Crystal; Theory; Remark; Interface separation energy [J/m^2]
Rh(111) on NaTaO3(001) (orthorhombic perovskite structure); ML-r²SCAN+rVV10; this method failed a lab check; 1.2
Rh (001)/spinel-type MgAl2O4 (001); ML-r²SCAN+rVV10; this method failed a lab check; 1.1
RuAl (110)/tugarinovite-type MoO2 (010); ML-r²SCAN+rVV10; this method failed a lab check; 2.1
Sr(001) on Sr-ended SrHfO3(101) (orthorhombic perovskite structure); ML-r²SCAN+rVV10; this method failed a lab check; 0.9
Hf (0001)/B-type pentoxide-type Ta2O5 (111); ML-r²SCAN+rVV10; this method failed a lab check; 2.8
Zn (0001)/aluminium diboride-type MgB2 (10−11); ML-r²SCAN+rVV10; this method failed a lab check; 1.7
Y (0001)/MnP-type NiGe (210); ML-r²SCAN+rVV10; this method failed a lab check; 3.2
Ru (0001)/calcium hexaboride-type YB6 (111); ML-r²SCAN+rVV10; this method failed a lab check; 3.4
Ru (0001)/rhenium diboride-type ReB2 (11−20); ML-r²SCAN+rVV10; this method failed a lab check; 5.5
Rh (001)/ζ-Fe2N-type Mo2C (110); ML-r²SCAN+rVV10; this method failed a lab check; 5.0
Rh (111)/bixbyite-type Sc2O3 (110); ML-r²SCAN+rVV10; this method failed a lab check; 1.5
Pt (001)/TaN (001) (rock salt type); ML-r²SCAN+rVV10; this method failed a lab check; 4.3